ML-r2SCAN+rVV10 predicts that Rb$_2$CeScSe$_4$ in C2, monoclinic has an electron effective mass m* of 4.1 mₑ. ML-HSE06 predicts that Be$_5$Sb$_4$Te$_4$PtS$_4$ in P1, triclinic has a predicted E$_g$ of 0.80 eV. ML-r²SCAN predicts that BeCu deposited on 6H-SiC(0001) has a specific interface energy γ$_i$ of 2.00 J/m2. ML-r2SCAN+rVV10 predicts that HfScO$_x$ glass (Hf:Sc = 63:37) (remark: a learned potential made the glass) has an energy of formation of -3.77 eV atom⁻¹. ML-r²SCAN gives a Mg$_3$Re/HfO$_2$ stack (remark: a learned potential made the glass) an unrelaxed work of adhesion of 1.97 J/m2. ML-r2SCAN+rVV10 gives PSbI$_6$ in C2, monoclinic a predicted E$_g$ of 1.42 eV. ML-r²SCAN predicts that Sr-Si-Ta-O-N glass (cation ratio Sr:Si:Ta = 52:37:11, N/(N+O) = 0.28) (remark: a learned potential made the glass) has a predicted E$_g$ including tail states of 2.97 eV. ML-r²SCAN predicts that the (001) face of AgAu$_2$Zn$_5$ in I4/mmm, tetragonal has a vacuum work function of 4.30 eV. ML-GGA-PBEsol predicts that the (001) face of InIr in Pnma, orthorhombic has a vacuum work function of 4.37 eV. ML-r2SCAN with HSE06's shift predicts that TaGeHfSiO$_x$ glass (Ta:Ge:Hf:Si = 39:27:22:12) (remark: a learned potential made the glass; this method failed a lab check) has a predicted Tauc gap of 5.08 eV. ML-r2SCAN+rVV10 on a learned potential's paths gives Ra migration by the vacancy mechanism in Ra3Si4P6 in P21/m (charge: 3, path: the easiest) an E$_{mig}$ of 1.08 eV. ML-r2SCAN+rVV10 with HSE06 band edges gives C2/m CuAl(10-1) on P63mc AlN(0001)B, fit 2 (remark: this method failed a lab check) an n-SBH of 2.26 eV.